These calculated values have been blurred a little, so none is exact

Formula & Space group & System & Theory & Remark & Result \\
\hline
zinc-blende GaSb & F-43m & single Te atom replacing Sb next to a single Te atom replacing Sb & approximate HSE06 & - & E_B (neutral) -0.41 eV \\
HfO2 & P21/c & H(i) in charge state -1, monoclinic & approximate r2SCAN & The r2SCAN search in the smaller supercell gave a path whose top lies 0.5 eV above this path's highest saddle in that same cell & migration barrier (within the (1 0 0) plane) 1.61 eV \\